Machine-learning estimates, not calculations

At the surrogate HSE06 level, the Mn-on-Hf substitution adjacent to H at an interstitial site in monoclinic HfO2 in P21/c (remark: shallow levels aren't counted) shows a E(-2/-3) − E_VBM of 4.95 eV.
According to estimated HSE06, I on N's site next to S on N's site in bulk hexagonal BN (remark: shallow levels aren't counted) has a +1/0 thermodynamic level (from VBM) of 4.67 eV.
At the ML-estimated HSE06 level, interstitial Be beside Al replacing a Si atom in 3C-SiC shows a stabilization energy of the pair in Al_Si(-1) + Be_i(+2) → Al_Si–Be_i(+1) of 1.61 eV.
At the estimated HSE06 level, Nb on Si's site next to interstitial Be in alpha-quartz SiO2 (remark: shallow levels aren't counted) shows a transition level above valence band (+1/-1) of 6.37 eV.